Properties predicted by machine learning for real and hypothetical materials

According to ML-r²SCAN+rVV10, CoAl(110) on top of KMgF<sub>3</sub>(110) (remark: this method failed a lab check) has an interfacial work of separation of 0.6 J/m2.
At the ML-r²SCAN level, the (150) surface of C<sub>2</sub>Rh (Immm) shows a surface energy per unit area of 1.3 J/m2.
According to ML-HSE06 with spin–orbit coupling, the interface of AlAs<sub>1−x</sub>Sb<sub>x</sub> (x = 0.25) with Hg<sub>x</sub>Mg<sub>1−x</sub>S (x = 0.5625) on GaAs(001) (remark: this method failed a lab check) has a valence-band offset (AlAs<sub>0.75</sub>Sb<sub>0.25</sub> minus Hg<sub>0.5625</sub>Mg<sub>0.4375</sub>S) of 1.2 eV.
At the ML-r²SCAN level, HgZn<sub>3</sub>Al<sub>4</sub>Ge<sub>4</sub>N<sub>12</sub> (Iba2) shows an electronic part of the relative permittivity at the r²SCAN level of 5.4.
At the ML-r²SCAN level, V<sub>O</sub> (q = 0) in Ba<sub>2</sub>Ga<sub>2</sub>O<sub>5</sub> (Ima2) (oxygen-rich environment) shows an E<sub>form</sub> of 4.1 eV.
At the ML-r²SCAN level, RuPtZn<sub>6</sub> (Fm-3m) shows a plasma frequency of 5.0 eV.
According to ML-r²SCAN+rVV10, amorphous Zr64Cu30Ta6 oxide (remark: a learned potential made the glass) has an energy of formation of -3.1 eV atom⁻¹.
According to ML-r²SCAN with HSE06 band edges, O<sub>i</sub> in Mo<sub>3</sub>O<sub>8</sub> (P2<sub>1</sub>/m) (defect formation energy minimized over growth conditions) (remark: further charges may be stable) has an E<sub>form</sub> (E<sub>F</sub> at midgap) of 1.8 eV.
At the ML-r²SCAN+rVV10 level, amorphous Hf46Ta37Y12Zr5 oxide (remark: a learned potential made the glass) shows a gravimetric density of 8.3 g/cm³.
According to ML-r²SCAN+rVV10, a-Ti<sub>69</sub>As<sub>31</sub> (remark: a learned potential made the glass) has an energy of formation of -0.7 eV atom⁻¹.
At the ML-r²SCAN with HSE06's shift level, melt-quenched amorphous Al<sub>0.7</sub>In<sub>0.3</sub>O<sub>0.766</sub>N<sub>0.49</sub> (remark: a learned potential made the glass; this method failed a lab check) shows a predicted optical band gap E<sub>g</sub> from the Tauc plot of 3.0 eV.
According to ML-r²SCAN, the (110) surface of TbMo<sub>6</sub>Cd<sub>6</sub> (Amm2) has a ΔE_O* (r2SCAN) of -1.6 eV.
According to ML-r²SCAN+rVV10, melt-quenched amorphous Ge<sub>16</sub>P<sub>62</sub>Te<sub>22</sub> (remark: a learned potential made the glass) has an energy of formation of 0.1 eV atom⁻¹.
At the ML-RPBE level, the (101) surface of Pt<sub>2</sub>PTe<sub>3</sub> (Imm2) shows a DFT-RPBE adsorption energy E<sub>ads</sub> of H of -0.3 eV.
At the ML-r²SCAN+rVV10 with HSE06 band edges level, Al(111) on top of LaAlO<sub>3</sub>(10−10) shows an electron injection barrier of 1.3 eV.
At the ML-r²SCAN+rVV10 level, the (100) surface of Ga<sub>2</sub>TeSe<sub>4</sub> (I4/m) shows an E<sub>vac</sub> − E<sub>VBM</sub> of 6.1 eV.
According to ML-r²SCAN+rVV10, Sr<sub>3</sub>ZnInGe<sub>2</sub>As<sub>5</sub>O (P2<sub>1</sub>/c) has a formation energy per atom of -1.0 eV atom⁻¹.
At the ML-r²SCAN level, AlBi7Pd16 (R3m) shows a plasma frequency of 3.1 eV.
According to ML-r²SCAN, Ge<sub>4</sub>TaN<sub>7</sub> (F-43m) has a formation energy per atom of -0.2 eV atom⁻¹.
According to ML-r²SCAN, Sb<sub>4</sub>O<sub>4</sub>Se<sub>3</sub> (Pbam) (T = 300 K) has a κ<sub>L</sub> (isotopically pure) of 1.1 W/m·K.
At the ML-r²SCAN+rVV10 with HSE06 band edges level, N on S's site in GaS (R-3m) (remark: further charges may be stable) shows a (0/-) acceptor level above the valence band of 0.5 eV.
According to ML-r²SCAN+rVV10 with HSE06 band edges, cubic GaAs(110) grown on rhombohedral Ga<sub>7</sub>Te<sub>10</sub>(01-12) has a valence-band offset (GaAs minus Ga<sub>7</sub>Te<sub>10</sub>) of 0.1 eV.
According to ML-r²SCAN, KSrLuS<sub>3</sub> (P-31m) has a shear modulus G of 30 GPa.
According to ML-r²SCAN+rVV10 with HSE06 band edges, the Zn(10-10)/α-In<sub>2</sub>Se<sub>3</sub> monolayer (tetrahedral In down) junction (remark: this method failed a lab check) has an electron injection barrier of 0.2 eV.